Calculated results with some random noise added

crystal	symmetry	case	functional	energy lowering upon pairing, C_O(+3) + Ta_Hf(+1) → C_O–Ta_Hf(+4) [eV]
monoclinic HfO2	P21/c	single Ta atom replacing Hf paired with the C-on-O substitution at nearest-neighbour distance	approximate HSE06	-0.62